# ML estimates

We ran ML-r2SCAN+rVV10 on amorphous Sn–Te (13 at.% Sn and 87 at.% Te) (remark: a learned potential made the glass) and found that its energy of formation is 0.1 eV per atom.
We ran ML-r2SCAN+rVV10 on amorphous AlSiYPOx (Al:Si:Y:P = 52:28:11:9) (remark: a learned potential made the glass) and found that its energy of formation is -3.1 eV per atom.
When amorphous Hf31Fe35H30O4 at 2.075 g/cm³ is calculated with ML-r2SCAN+rVV10 (remark: a learned potential made the glass), the energy of formation is -0.3 eV per atom.
When amorphous MgSiTaOx (Mg:Si:Ta = 57:33:10) is calculated with ML-r2SCAN+rVV10 (remark: a learned potential made the glass), the energy of formation is -3.0 eV per atom.
We ran ML-r2SCAN+rVV10 on amorphous Zn76Fe24 oxide (remark: a learned potential made the glass) and found that its energy of formation is -1.6 eV per atom.
We ran ML-DFT (r2SCAN) on Zr–W–Al glass (60 at.% Zr, 35 at.% W and 5 at.% Al) (remark: a learned potential made the glass) and found that its energy of formation is 0.2 eV per atom.
We ran ML-r2SCAN+rVV10 on amorphous hafnium zirconium silicon oxide (Hf0.58Zr0.22Si0.2O2) (remark: a learned potential made the glass) and found that its energy of formation is -3.5 eV per atom.
We ran ML-r2SCAN+rVV10 on amorphous Ni83Si12Al5 oxynitride with 22% N (remark: a learned potential made the glass) and found that its energy of formation is -1.4 eV per atom.
We ran ML-r2SCAN+rVV10 on amorphous AlTiHfOx (Al:Ti:Hf = 49:34:17) (remark: a learned potential made the glass) and found that its energy of formation is -3.3 eV per atom.
We ran ML-r2SCAN+rVV10 on amorphous Co68Zr32 oxide (remark: a learned potential made the glass) and found that its energy of formation is -2.5 eV per atom.
We ran ML-r2SCAN+rVV10 on amorphous Ga-B-Al-P-O-N (cation ratio Ga:B:Al:P = 33:27:22:18, N/(N+O) = 0.08) (remark: a learned potential made the glass) and found that its energy of formation is -2.4 eV per atom.
We ran ML-r2SCAN+rVV10 on amorphous Al-Zr-Hf-Y-O-N (cation ratio Al:Zr:Hf:Y = 49:30:15:6, N/(N+O) = 0.16) (remark: a learned potential made the glass) and found that its energy of formation is -3.1 eV per atom.
We ran ML-r2SCAN+rVV10 on amorphous Ag79Mg21 oxide (remark: a learned potential made the glass) and found that its energy of formation is -0.9 eV per atom.
We ran ML-r2SCAN+rVV10 on amorphous TiPbOx (Ti:Pb = 58:42) (remark: a learned potential made the glass) and found that its energy of formation is -2.7 eV per atom.
When amorphous In–As–Se (9 at.% In, 28 at.% As and 63 at.% Se) is calculated with ML-r2SCAN+rVV10 (remark: a learned potential made the glass), the energy of formation is -0.1 eV per atom.
When amorphous silicon titanium oxide (Si0.68Ti0.32O2) is calculated with ML-r2SCAN+rVV10 (remark: a learned potential made the glass), the energy of formation is -3.0 eV per atom.